Estimates, from a fitted model

Columns: ML-estimated energy gap [eV]; ML-estimated formation enthalpy [eV atom⁻¹]; ML-estimated thermal conductivity [W m⁻¹ K⁻¹]
AuBr3Cl6 1.83, -0.23, 1.03
Sr₂Nb₆Ir₂O₂₁ 1.92, -2.57, 1.62
Zr₀.₅Ta₁.₅N₃.₀₃O₀.₁₂ 1.55, -1.35, 5.5
KFe(BrO3)4 2.72, -0.43, 1.73
C0.06N1.94 7.38, 0.30, 1.64
K3W3S4Br4 1.64, -1.10, 1.49
Sb₀.₀₂Bi₁.₉₈Se₃ 0.33, -0.28, 1.17
Na2Hg3(GeO4)2 2.95, -1.36, 1.77
Sb₆OsO₁₁ 1.40, -1.39, 1.92
Gd₀.₉₆Y₀.₀₄Tl₃O₃ 2.08, -1.71, 0.94
cubic K₀.₈Rb₀.₂Br (Fm3̄m) 6.95, -2.03, 2.08
KPd₀.₈Ge₀.₂Br₃ 1.50, -1.14, 0.59
Ni₀.₂₅Sb₆Ir₀.₇₅Os 0.31, -0.24, 2.99
RbK₂SnCl₆ 1.92, -1.79, 0.66
Bi₀.₉₈Sb₀.₀₂Al₃O₆ 3.85, -2.82, 3.85
Mn₀.₇₅Cd₀.₂₅Cl₂ 4.99, -1.50, 1.36
DyBiP₂O₈ 4.40, -2.65, 2.04
Ag₂IFeO₃ 1.57, -0.80, 0.93
YGdSi₁.₉₉Se₀.₀₁O₇ 6.70, -3.56, 2.86
VAgI₂S₀.₆₄O₇.₃₆ 2.10, -1.16, 0.88
AlH₅CI₂.₇₁Br₀.₂₉N₂ 2.99, -0.53, 1.14
tetragonal In₀.₃₁Ga₁.₆₉HgSe₄ (I4̄) 1.87, -0.61, 1.07
BaTbCuS₃ 2.29, -1.95, 1.27
LiGeB3O7 6.23, -2.50, 5.1
YCoTe₅ 0.21, -0.64, 6.5
HgMn2S7Sn 1.39, -0.56, 1.26
orthorhombic ordered Mg₀.₅Hg₀.₅S (Pmc2₁) 2.43, -0.92, 1.52
Ba₃Te₉CuTaSb 0.42, -0.94, 0.413
VCs₁.₂₁Na₀.₇₉AgS₄ 1.68, -1.00, 0.68
PbYO₂N 2.12, -1.95, 2.63
La2CoO6Cl 2.34, -2.37, 1.66
AgGaSnSe4 1.57, -0.49, 0.85